Ca₂MgNi₆Zn₉ in P6/mmm, no. 191
functional: ML-r²SCAN
predicted band gap: 0.0 eV

BaPdRuO6 in Amm2
functional: ML-r²SCAN
bulk modulus: 85 GPa

In₃AlS₆ in C2, no. 5
functional: ML-HSE06
electronic permittivity: 5.9

Sc(0001) on LaAlO3(10−10) (rhombohedral perovskite structure)
functional: ML-r²SCAN+rVV10
remark: this method failed a lab check
work of separation: 2.0 J/m²

Ag₀.₅K₀.₅NbO₃/PbTi₀.₇₅Sn₀.₂₅O₃ heterojunction on a (001) CaZrO₃ substrate
functional: an ML model of a dielectric-dependent hybrid + SOC
remark: this method failed a lab check
hole barrier from the first layer into the second: -0.5 eV

Pt₅MnSi₂ in Pbam, no. 55
functional: ML-r²SCAN
formation energy: -0.6 eV/atom

P63mc CdS(11-20) on P63/mmc MoS2(0001)
functional: ML-r²SCAN+rVV10 with HSE06 band edges
valence offset (film less substrate): -0.8 eV

AlGa₃As₄ in P2₁, no. 4, interstitial As (Asᵢ)
functional: ML-r²SCAN+rVV10 with HSE06 band edges
remark: further charges may be stable
transition level above valence band (0/-1): 0.9 eV

MgPt₇O₁₂ in Im3̄, no. 204, neutral O vacancy (VO), at the O-rich extreme
functional: ML-r²SCAN+U
formation energy: 2.3 eV

Fr2UNp2S6 in C2/m
functional: ML-r²SCAN+rVV10
predicted band gap: 0.4 eV

Cd(0001)/Ti₂N(111) (anti-rutile type) interface
functional: ML-r²SCAN+rVV10
remark: this method failed a lab check
work of separation: 1.7 J/m²

VZn2NiBi2SbO10 in C2/m
functional: ML-r²SCAN+U
bulk modulus: 117 GPa